Estimated by a model fitted to DFT

Within ML-r2SCAN+rVV10, Fm-3m Ac(110) on Pm-3m TiRe(100) is found to have a work of separation of 3.18 J/m².
Within ML-r2SCAN+rVV10, Fm-3m BaO(100) on Cmcm DyCl3(001) is found to have a work of separation of 0.35 J/m².
Within ML-r2SCAN+rVV10, FeAs2 (010) deposited on LaGaO3 (100) is found to have a work of separation of 0.56 J/m².
Zr5Si3 (0001) deposited on Ru (0001) was studied in ML-r2SCAN+rVV10, where its work of separation equals 4.52 J/m².
IrSi (101) deposited on Mg (0001) was studied in ML-r2SCAN+rVV10, where its work of separation equals 2.22 J/m².
Ni (100) deposited on Au (100) was studied in ML-r2SCAN+rVV10, where its work of separation equals 3.41 J/m².
Within ML-r2SCAN+rVV10, FeB (210) deposited on Ba2ZnN2 (001) (remark: this method failed a lab check: work of separation) is found to have a work of separation of 1 J/m².
Within ML-r2SCAN+rVV10, Pr (0001) deposited on monoclinic MoO2 (100) is found to have a work of separation of 2.78 J/m².
Within ML-r2SCAN+rVV10, Pmmn Cu3Sn(100) on P63mc AlN(11-20) (remark: this method failed a lab check: work of separation) is found to have a work of separation of 1.63 J/m².
Within ML-r2SCAN+rVV10, LaMg3 (111) deposited on Mo (100) is found to have a work of separation of 2.97 J/m².
Within ML-r2SCAN+rVV10, Fm-3m Co(100) on I4/mcm Zr2Ni(101) is found to have a work of separation of 4.26 J/m².
Within ML-r2SCAN+rVV10, Fm-3m Ag(111) on P4/mmm TiAlN2(001) [rock salt (100)] is found to have a work of separation of 1.77 J/m².
Within ML-r2SCAN+rVV10, the X2 oxyorthosilicate-structured Y2SiO5 (−111)–Cu (111) interface (remark: this method failed a lab check: a work of adhesion's change between two substrates) is found to have a work of separation of 1.16 J/m².
P3221 SiO2(10-11) on P-3m1 SrMg2Sb2(0001) was studied in ML-r2SCAN+rVV10, where its work of separation equals 1.76 J/m².
ZrW2 (100) deposited on SrMg2As2 (0001) was studied in ML-r2SCAN+rVV10 (remark: this method failed a lab check: work of separation), where its work of separation equals 2.46 J/m².
Within ML-r2SCAN+rVV10, Pnma BaCO3(100) on Fm-3m Li2S(111) is found to have a work of separation of 0.48 J/m².